Estimates for ideal, clean interfaces

## R-3 CaSnO3(10-14) on P21/c LaTaO4(100)
surrogate r²SCAN+rVV10 results
ideal work of separation (W_sep): 1.57 J/m^2

## Pbcn W2C(010) on P4/mmm FeNi(001)
surrogate r²SCAN+rVV10 results
ideal work of separation (W_sep): 5.1 J/m^2

## P63/mmc Nb2AlC(0001) on Immm LiC(112)
surrogate r²SCAN+rVV10 results
remark: this method failed a lab check: work of separation
ideal work of separation (W_sep): 2.86 J/m^2

## I4/mcm Mo5Ge3(101) on I4/mcm Mo5Si3(101)
surrogate r²SCAN+rVV10 results
ideal work of separation (W_sep): 4.55 J/m^2

## Pnnm Zr2Se(010) on P-3m1 Ge2Sb2Te5(0001)
surrogate r²SCAN+rVV10 results
remark: this method failed a lab check: work of separation
ideal work of separation (W_sep): 1.9 J/m^2

## P63mc Ru7B3(10-10) on Fm-3m ThN(100)
surrogate r²SCAN+rVV10 results
ideal work of separation (W_sep): 3.83 J/m^2

## Pm-3m ScPt3(111) on Fm-3m PrH2(111)
surrogate r²SCAN+rVV10 results
ideal work of separation (W_sep): 2.69 J/m^2

## F-43m GaSb(111)A on R-3m KLaS2(0001)
surrogate r²SCAN+rVV10 results
ideal work of separation (W_sep): 0.27 J/m^2

## P6/mmm SrAg5(0001) on P63/mmc Zr(10-11)
surrogate r²SCAN+rVV10 results
ideal work of separation (W_sep): 2.65 J/m^2

## R-3 Mo3Te4(11-20) on Fd-3m ZnAl2S4(110)
surrogate r²SCAN+rVV10 results
remark: this method failed a lab check: work of separation
ideal work of separation (W_sep): 0.43 J/m^2

## P63/mmc Ti2GaC(0001) on R-3m Bi2Se3(0001)
surrogate r²SCAN+rVV10 results
remark: this method failed a lab check: work of separation
ideal work of separation (W_sep): 3.15 J/m^2

## Fm-3m Al(111) on Fd-3m Bi2Ir2O7(110)
surrogate r²SCAN+rVV10 results
ideal work of separation (W_sep): 4.26 J/m^2